Estimates for ideal, clean interfaces

ML-r2SCAN+rVV10 run on Na(110) bonded to BaSO4(100) (remark: this method failed a lab check: a work of adhesion's change between two substrates) finished: work of interfacial separation per unit area = 0.7 J/m2
ML-r2SCAN+rVV10 run on film of MoGe2(001) on Na(110) finished: interface separation energy = 1.6 J/m2
ML-r2SCAN+rVV10 run on film of CoSi2(110) on CuScO2(11-20) (remark: this method failed a lab check: work of separation) finished: interface separation energy = 1.4 J/m2
ML-r2SCAN+rVV10 run on film of LaVO4(001) on CuInS2(101) finished: interface separation energy = 0.6 J/m2
ML-r2SCAN+rVV10 run on film of Ta5Si3(101) on Sn(100) finished: interface separation energy = 2.6 J/m2
ML-r2SCAN+rVV10 run on film of Fe(100) on GaAs(100) (remark: this method failed a lab check: work of separation) finished: interface separation energy = 2.6 J/m2
ML-r2SCAN+rVV10 run on film of GdSb(100) on Ga2S3(010) (remark: this method failed a lab check: work of separation) finished: interface separation energy = 0.8 J/m2
ML-r2SCAN+rVV10 run on Cmcm Hf3AlN(001) on P4/nmm TaMoN(001) finished: interface separation energy = 2.7 J/m2
ML-r2SCAN+rVV10 run on film of HfC(100) on CoSn(10-10) finished: interface separation energy = 2.3 J/m2
ML-r2SCAN+rVV10 run on film of TaSi2(10-10) on BiPO4(10-10) (remark: this method failed a lab check: work of separation) finished: interface separation energy = 1.9 J/m2
ML-r2SCAN+rVV10 run on Fm-3m HfN(100) on R-3 ZnPtF6(12-32) (remark: this method failed a lab check: work of separation) finished: interface separation energy = 4.1 J/m2
ML-r2SCAN+rVV10 run on La(001) on Li3PO4(110) (lithiophosphate structure) (remark: this method failed a lab check: a work of adhesion's change between two substrates) finished: work of interfacial separation per unit area = 0.5 J/m2
ML-r2SCAN+rVV10 run on Sc(0001) bonded to YF3(010) (remark: this method failed a lab check: a work of adhesion's change between two substrates) finished: work of interfacial separation per unit area = 1 J/m2
ML-r2SCAN+rVV10 run on film of TiSb2(110) on AlP(110) (remark: this method failed a lab check: work of separation) finished: interface separation energy = 1.1 J/m2
ML-r2SCAN+rVV10 run on film of Ir3Ge7(100) on SrTiO3(100) (remark: this method failed a lab check: work of separation) finished: interface separation energy = 1 J/m2
ML-r2SCAN+rVV10 run on film of Ti2N(110) on NbAs(101) finished: interface separation energy = 3.8 J/m2